Surrogate-model predictions

- β-Ga2O3 (C2/m), Ca on Ga's site next to interstitial Be: estimated HSE06 binding energy evaluated at mid-gap 1.13 eV
- wurtzite AlN, extra N atom between lattice sites with Si occupying one N site as its nearest neighbour: estimated HSE06 (remark: shallow levels aren't counted) +2/+1 level relative to the VBM 2.3 eV
- C (Fd-3m), Cu atom at an interstitial site beside Si replacing a C atom: ML-estimated HSE06 stabilization energy of the pair in Si_C(0) + Cu_i(0) → Si_C–Cu_i(0) 0.18 eV
- silicon, complex of W substituting for Si and a Si atom at an interstitial site: estimated HSE06 binding energy with pair and constituents neutral 2.48 eV
- wurtzite GaN, nearest-neighbour pair of the Ti-on-Ga substitution and one P atom in place of a host N atom: ML-estimated HSE06 binding energy (positive if they attract) (P_N(0) + Ti_Ga(+1) → P_N–Ti_Ga(+1)) 0.08 eV
- tetragonal SnO, In_Sn-S_O pair: ML-predicted HSE06 stabilization energy of the pair in In_Sn(-1) + S_O(0) → In_Sn–S_O(-1) 0.01 eV
- InGaZnO4 (P2/m), nearest-neighbour pair of K substituting for Ga and the Hf_In substitutional defect, an ordered alloy: ML-predicted HSE06 (remark: shallow levels aren't counted) +2/+1 charge-state transition energy above the VBM 0.15 eV
- ZnS (F-43m), interstitial Si atoms carrying total charge +2, zinc-blende: estimated HSE06 migration barrier 0.94 eV
- α-quartz SiO2, P on Si's site next to interstitial Li: surrogate HSE06 fixed-charge binding energy (q = -2) 0.44 eV
- α-Ge, empty Ge lattice site directly beside a single Bi atom replacing Ge: estimated HSE06 (remark: shallow levels aren't counted) thermodynamic charge transition level (0/-1) from the valence band 0.18 eV
- 4H-SiC (P63mc), missing C atom paired with interstitial F: ML-estimated HSE06 binding energy (positive if they attract) (between neutral defects) 4.31 eV
- LaAlO3 (R-3c), interstitial Hf diffusion, rhombohedral, charge +4: ML-estimated HSE06 activation energy for migration 2.3 eV
- polar orthorhombic HfO2, Zr_Hf substitutional defect as a nearest neighbour of interstitial F: surrogate HSE06 binding energy with pair and constituents neutral 0 eV
- α-Al2O3, Ge replacing an Al atom next to interstitial Cr: estimated HSE06 energy gain upon Ge_Al(-1) + Cr_i(+1) → Ge_Al–Cr_i(0) 1.57 eV
- La2O3, -1 state of the interstitial Br atom, hexagonal: ML-r2SCAN migration energy 0.9 eV
- zinc-blende GaP, Sc_Ga substitutional defect and one Ni atom in an interstitial position side by side: surrogate HSE06 charge-conserving binding energy for Sc_Ga(0) + Ni_i(+1) → Sc_Ga–Ni_i(+1) 0.2 eV
- cubic BAs (F-43m), Fe_B-Y_B complex: ML-estimated HSE06 (remark: shallow levels aren't counted) energy of the +1/-1 transition above the valence band top 0.74 eV
- orthorhombic Si2N2O, interstitial Sn atoms with charge 0: surrogate r2SCAN hopping barrier for long-range diffusion 0.82 eV
- Sc2O3, As on interstitial sites carrying total charge -1, bixbyite: estimated HSE06 activation energy for migration 1.22 eV
- BN (F-43m), 1NN complex of the Ga_B substitutional defect with Si occupying one B site: surrogate HSE06 charge-conserving binding energy for Ga_B(0) + Si_B(0) → Ga_B–Si_B(0) 0.69 eV
- HfZrO4 (Pc), nearest-neighbor pair of W at a Hf site and In on the Hf site, an ordered alloy: ML-HSE06 binding energy (positive if they attract) (In_Hf(-1) + W_Hf(0) → In_Hf–W_Hf(-1)) 0.04 eV
- zinc-blende AlAs, In on Al's site next to Si on Al's site: ML-estimated HSE06 binding energy when E_F lies at mid-gap 0.05 eV
- rutile SnO2, Cl interstitial directly beside N at a site normally held by O: estimated HSE06 (remark: shallow levels aren't counted) ε(+1/0) above the valence band maximum 1.64 eV
- HfSiO4 (I41/amd), interstitial C atoms with charge 0, zircon-type: ML-estimated r2SCAN migration barrier 1.7 eV